Estimates, from a fitted model

For each compound: ML-estimated thermal conductivity λ [W/(m K)]; ML-estimated mean atomic volume [Å³]; ML-estimated Debye temperature [K]; ML-estimated enthalpy of formation [eV/atom]
Cu0.19Zn0.81Cr2Se4: 2.46 21 266 -0.74
KYO2: 6.6 15.9 463 -3.1
CsFe1.84Mn0.16Se3: 1.46 28 165 -0.77
CuBiNCl2: 1.06 19.3 212 -0.44
Rb2DyYF8 [I4_1/a, #88]: 2.02 17.0 283 -4.0
LiYCl4: 1.43 24 242 -2.4
Rb2Ag3As2PO8: 0.66 16.6 230 -1.5
Mg2In0.05Sn0.95: 4.44 26 329 -0.24
Mg2YbP2: 4.12 21 380 -1.1
TmPtSb: 3.01 23 259 -1.3
F0.0592Ca2.8988Mn0.003Fe0.099Al1.94Si3O12: 7.1 10.4 822 -3.4
TeSnSe: 1.59 29 164 -0.30
CsYSO: 1.88 24 267 -2.6
FeHg2Cl7 [P21/c]: 0.84 26 143 -0.9
GaP0.52Sb0.48: 11.2 24 340 -0.36
MgScBi [F-43m]: 4.55 25 247 -0.57
Na6Hf2O7: 3.40 13.6 431 -2.6
WCl4 (tungsten tetrachloride): 3.70 24 163 -0.9
DySbO4: 5.6 12.7 422 -2.7
Sr3BiP: 1.17 34 224 -1.1
In4P3Te9As7: 0.94 29 171 -0.17
PbCa(CO3)2: 1.42 12.6 343 -1.9
Al0.57In0.43P: 17.7 22 393 -0.56
Mg3Al1.92Mn0.08Ge3O12: 4.34 9.9 667 -2.7